Estimates for ideal, clean interfaces

tetragonal V8N(100) on bcc Cs(110)
functional: surrogate r2SCAN+rVV10
work of separation: 0.84 J m-2

Bi(0001) on top of TeO2(101)
functional: surrogate r2SCAN+rVV10
remark: this method failed a lab check: a work of adhesion's change between two substrates
work of separation: 0.27 J m-2

rock-salt HoS(100) on tetragonal Hf5Te4(110)
functional: surrogate r2SCAN+rVV10
work of separation: 1.08 J m-2

C2/m TaSb2(20-1) on P21/c NdSe2(100)
functional: surrogate r2SCAN+rVV10
remark: this method failed a lab check: work of separation
work of separation: 0.61 J m-2

zinc-blende AlSb(111)B on cubic CdSe(111)A
functional: surrogate r2SCAN+rVV10
work of separation: 1.89 J m-2

Fd-3m LaNi2(100) on C2221 Y3TaO7(010)
functional: surrogate r2SCAN+rVV10
remark: this method failed a lab check: work of separation
work of separation: 2.19 J m-2

trigonal PtSe2(0001) on fcc Pd(111)
functional: surrogate r2SCAN+rVV10
work of separation: 1.79 J m-2

cubic CoSi2(110) on cubic MgS(100)
functional: surrogate r2SCAN+rVV10
remark: this method failed a lab check: work of separation
work of separation: 0.72 J m-2

cubic Si(110) on tetragonal Cu2ZnGeSe4(001)
functional: surrogate r2SCAN+rVV10
work of separation: 0.9 J m-2

B27-TiB(001) on orthorhombic PbZrO3(001)
functional: surrogate r2SCAN+rVV10
remark: this method failed a lab check: work of separation
work of separation: 3.38 J m-2

orthorhombic CoGe2(110) on tetragonal AgIn5Se8(001)
functional: surrogate r2SCAN+rVV10
remark: this method failed a lab check: work of separation
work of separation: 1.12 J m-2

orthorhombic Sr3P4(110) on cubic RbF(100)
functional: surrogate r2SCAN+rVV10
work of separation: 0.51 J m-2

cubic RuAl(110) on PbFCl-type LaSF(001)
functional: surrogate r2SCAN+rVV10
remark: this method failed a lab check: work of separation
work of separation: 1.74 J m-2

hexagonal Tb(0001) on tetragonal WSi2(001)
functional: surrogate r2SCAN+rVV10
work of separation: 3.72 J m-2

cubic YIr2(100) on cubic ZrMo2(100)
functional: surrogate r2SCAN+rVV10
work of separation: 6.09 J m-2

hexagonal Mo2GaC(0001) on cubic TaN(100)
functional: surrogate r2SCAN+rVV10
work of separation: 4.19 J m-2

fcc Cu(110) on δ-Ni2Si(100)
functional: surrogate r2SCAN+rVV10
work of separation: 3.97 J m-2

cubic HoTl(111) on hexagonal Cr2AlC(0001)
functional: surrogate r2SCAN+rVV10
work of separation: 3.15 J m-2

cubic PtSn2(111) on pyrite CoS2(100)
functional: surrogate r2SCAN+rVV10
work of separation: 0.86 J m-2

orthorhombic CsS(010) on SiO2(101) [P41212]
functional: surrogate r2SCAN+rVV10
work of separation: 1.67 J m-2

fcc Ni(100) on orthorhombic Sb2Se3(100)
functional: surrogate r2SCAN+rVV10
remark: this method failed a lab check: work of separation
work of separation: 2.47 J m-2

trigonal Ta2C(10-10) on cubic RbCaF3(100)
functional: surrogate r2SCAN+rVV10
remark: this method failed a lab check: work of separation
work of separation: 1.5 J m-2

rhombohedral PdCoO2(0001) on TiO2(101) [P42/mnm]
functional: surrogate r2SCAN+rVV10
remark: this method failed a lab check: work of separation
work of separation: 2.15 J m-2

orthorhombic RuAs2(001) on SiC(111)A [F-43m]
functional: surrogate r2SCAN+rVV10
work of separation: 3.35 J m-2

P-3m1 Ni2In3(0001) on R-3m Ba3V2O8(0001)
functional: surrogate r2SCAN+rVV10
remark: this method failed a lab check: work of separation
work of separation: 0.37 J m-2

Ta(110) on top of PbWO4(101)
functional: surrogate r2SCAN+rVV10
remark: this method failed a lab check: a work of adhesion's change between two substrates
work of separation: 1.15 J m-2

trigonal CaO2H2(0001) on orthorhombic Ag2SeO4(001)
functional: surrogate r2SCAN+rVV10
work of separation: 0.42 J m-2

cubic HfRu(110) on zinc-blende ZnTe(110)
functional: surrogate r2SCAN+rVV10
remark: this method failed a lab check: work of separation
work of separation: 1.67 J m-2

β-Mo2N(001) on orthorhombic La4O4Se3(100)
functional: surrogate r2SCAN+rVV10
remark: this method failed a lab check: work of separation
work of separation: 1.47 J m-2

ZrSi2-type HfGe2(010) on hexagonal ZrB2(0001)
functional: surrogate r2SCAN+rVV10
work of separation: 4.67 J m-2

cubic Mo3Ge(100) on cubic SrF2(111)
functional: surrogate r2SCAN+rVV10
remark: this method failed a lab check: work of separation
work of separation: 0.71 J m-2

hexagonal Ru(10-10) on cubic InAs(110)
functional: surrogate r2SCAN+rVV10
remark: this method failed a lab check: work of separation
work of separation: 2.59 J m-2